# Learned estimates of DFT results for known or invented materials (not simulated directly)

Crystal & Space group & Functional & Remark & Highest Γ-point phonon frequency [cm⁻¹] \\
\hline
LiInSc$_2$ & Fm$\bar{3}$m & ML-r2SCAN & without LO-TO splitting & 318 \\